Machine-learning estimates, not calculations

Fm-3m DyH2(111) on Pm-3m TmIn3(100) was studied in surrogate r²SCAN+rVV10, where its ideal work of separation (W$_{sep}$) equals 1.5 J m⁻².
P4/mmm CuAu(001) on I41/amd BaCu2O2(001) was studied in surrogate r²SCAN+rVV10 (remark: this method failed a lab check: work of separation), where its ideal work of separation (W$_{sep}$) equals 1.7 J m⁻².